Properties predicted by machine learning for real and hypothetical materials (not simulated directly)

ML-hybrid DFT (HSE06) predicts that a substitutional Al impurity at the Ge site in MgGe2O5 (P-1, No. 2) (remark: further charges may be stable) has a (-/0) CTL above the VBM of 1.0 eV.